Rough figures, taken from calculations and perturbed at random.

Q: What is the approximate PBE0 pair binding energy for C$_\text{O}^{-1}$ + Ti$_\text{Ga}^{0}$ → (C$_\text{O}$–Ti$_\text{Ga}$)$^{-1}$ (isolated defects minus complex) for the Ti$_\text{Ga}$–C$_\text{O}$ complex in monoclinic Ga$_2$O$_3$? A: about 0.8 eV.
Property: E$_{seg}$ (from bulk Si); system: Al in place of Ge or Si at the interface of Si on Si0.75Ge0.25(001) (1.66×10¹⁴ per cm²) (remark: the alloy is an ordered stand-in); approximate r2SCAN value: -0.21 eV.
Entry for the AlAs$_{0.75}$P$_{0.25}$/In$_{0.125}$Ga$_{0.875}$P interface on a (001) Al$_{0.4375}$Ga$_{0.5625}$As substrate: approximate HSE06 + SOC valence band offset E$_v$(AlAs$_{0.75}$P$_{0.25}$) − E$_v$(In$_{0.125}$Ga$_{0.875}$P) = -0.30 eV.
Result for Pb substituting for Ge or Si at the Ge/Si(110) heterointerface (at a coverage of 0.8 × 10¹⁴ atoms cm⁻²), approximate r2SCAN level, E$_{seg}$ (from bulk Ge): -0.07 eV.
Entry for the β-Ga$_2$O$_3$/β-Al$_{0.75}$In$_{0.25}$GaO$_3$ interface on a (001) β-Al$_{0.75}$In$_{0.25}$GaO$_3$ substrate: approximate dielectric-dependent hybrid + SOC conduction band offset E$_c$(β-Al$_{0.75}$In$_{0.25}$GaO$_3$) − E$_c$(β-Ga$_2$O$_3$) = 0.3 eV.
In the case of S migration by the vacancy mechanism in SiC (P63mc, 4H, on Si's site, paired with a vacancy of Si, charge -2), the energy barrier for migration within the (0 0 1) plane from approximate HSE06 is 4.70 eV.
We consider migration of the gallium interstitial in 4H-SiC (P6$_3$mc, 3+ charge state), for which the approximate r2SCAN three-dimensional diffusion barrier (upper limit) is 2.63 eV.
Note on monolayer HfSSe stacked on monolayer WSe$_2$: conduction band offset E$_c$(HfSSe) − E$_c$(WSe$_2$) with approximate r²SCAN+rVV10 with HSE06 band edges is -0.5 eV.
Next is the Zn$_\text{Cu}$–Cl$_\text{O}$ complex in Cu$_2$O (Pn$\bar{3}$m) (remark: Cl_O–Zn_Cu(+2) is lower with its parts further apart), where approximate HSE06 puts the (+2/+1) defect level below the bottom of the conduction band at 1.18 eV.
Based on approximate HSE06 + SOC, the valence band offset E$_v$(InP$_{0.6875}$Sb$_{0.3125}$) − E$_v$(In$_{0.6875}$Ga$_{0.3125}$As) for InP0.6875Sb0.3125/In0.6875Ga0.3125As on InAs(001) is estimated at about 0.11 eV.
The approximate r2SCAN ΔE$_{seg}$ (deepest site) for W in Mo at 900 K is about 0.06 eV.
